Output of a DFT surrogate for possibly hypothetical materials (not calculations)

1. Rh₁₂Cu [Im3̄]: ML-HSE06 predicted band gap 0.0 eV